Output of a DFT surrogate for possibly hypothetical materials (not simulated directly):

Calculations on Rb$_2$Lu$_3$BiF$_{14}$ (R$\bar{3}$m) with ML-r²SCAN+rVV10 yield an electron mass (along c) of 6 m_e.

Calculations on SrLaCuAlO5 (Cm) with ML-r2SCAN yield an isochoric specific heat at 298 K of 0.45 J/(g K).

With ML-r2SCAN, we obtain for NbVMn$_2$ (P4/mmm) a Debye temperature of the mean phonon frequency of 368 K.

Calculations on Sc$_3$Si$_2$ (Pnma) with ML-r²SCAN+rVV10 yield a highest plasma frequency of 2.1 eV.

With ML-r2SCAN, we obtain for Hf$_3$N (R$\bar{3}$c) a longitudinal sound speed of 4.6 km/s.

Calculations on Cu$_2$Si$_2$S$_5$ (Cmc2$_1$) with ML-r²SCAN+rVV10 yield an elastic constant (C11) of 116 GPa.

With ML-HSE06, we obtain for ordered Cs$_{1.5}$Rb$_{0.5}$BeH$_4$ (P$\bar{1}$) an estimated least direct gap of 5.0 eV.

Calculations on NaScTe2 (R-3m) (at 300 K) with ML-r²SCAN+rVV10 yield a frequency below which heat is carried (50%) of 56 cm-1.